Properties predicted by machine learning for possibly hypothetical materials (not simulated directly)

ML-r2SCAN and r2SCAN+rVV10 run on C16H12BrN in C2 finished: total (electronic + ionic) dielectric constant = 3.76
ML-r2SCAN run on Al4GeC4 in P63mc finished: high-frequency relative permittivity = 7.30
ML-r2SCAN run on Sr7H12Cl2 in P-6 finished: shear elastic modulus = 29.4 GPa
ML-r2SCAN+rVV10 run on amorphous Si65Cu35 oxynitride with 32% N (remark: a learned potential made the glass) finished: Young's modulus E = 104 GPa